Within ML-r2SCAN+rVV10, BrCd4Te3 [P-43m] is found to have a mean linear thermal expansion at 300 K of 8 ppm/K.

Within ML-r²SCAN, the (010) surface of LiBe2AlO4 [Pc] is found to have an ionization potential of 6.5 eV.